Estimated by a model fitted to DFT

* 4H-SiC (space group P63mc), As on Si's site next to Pt on C's site: estimated HSE06 pairing energy (> 0 is attractive) for (As_Si-Pt_C)^• from As_Si^• + Pt_C^× 0.68 eV
* wurtzite GaN (space group P63mc), K on Ga's site next to interstitial Ga: ML-estimated HSE06 pairing energy (> 0 is attractive) for (K_Ga-Ga_i)^•• from K_Ga′ + Ga_i^••• 3.38 eV
* rutile SnO2 (space group P42/mnm), Al on Sn's site next to Ge on Sn's site: ML-HSE06 (remark: shallow levels aren't counted) (0/−1) thermodynamic transition level above the valence band edge 0.97 eV
* wurtzite AlN (space group P63mc), S-for-N substitution adjacent to interstitial Fe (S_N–Fe_i): estimated HSE06 (remark: shallow levels aren't counted) (0/−1) thermodynamic transition level below the conduction band edge 0.01 eV